Values estimated by a neural network for materials that may not exist

When the trigonal MgAl$_{2}$C$_{2}$(10$\bar{1}$1)/rhombohedral Ba$_{3}$Nb$_{2}$O$_{8}$(0001) interface is calculated with ML-r2SCAN+rVV10 with HSE06 band edges, the valence band lineup (film measured from the substrate) is 4.68 eV.